Crystal & Space group & System & Theory & Remark & Result \\
\hline
tetragonal Ca₃La₆NdPt₁₁ & P4̄2m & - & ML-r2SCAN & - & plasma frequency 4.13 eV \\
monoclinic La₂NiSn₃ & Cm & - & ML-r2SCAN & - & formation energy -0.70 eV per atom \\
tetragonal Sc₂TcP₂(3 0 1) surface & P4/mbm & - & ML-r2SCAN & - & work function 3.78 eV \\
cubic lanthanum monoxide(1 1 1) surface & Pm3̄m & - & ML-BEEF-vdW, on RPBE's structures & - & adsorption energy of CO by BEEF-vdW -1.82 eV \\
ZnSnN2 & I-42d & (110) surface, from the bulk band edges & ML-HSE06 & - & ionization energy 6.13 eV \\
gold & - & dilute-limit Sn incorporation & ML-r2SCAN & - & heat of solution from its element 0.10 eV \\
In₀.₂₅Ga₀.₇₅As₀.₂₅Sb₀.₇₅/In₀.₂₅Al₀.₇₅As₀.₅₆₂₅Sb₀.₄₃₇₅, strained to InAs (110) & - & - & ML-HSE06 + spin-orbit coupling & this method failed a lab check & hole barrier from the first layer into the second 0.48 eV \\
Rh(001)/antifluorite-type Li₂O(110) stack & - & - & ML-r2SCAN+rVV10 & this method failed a lab check & work of separation 1.56 J/m² \\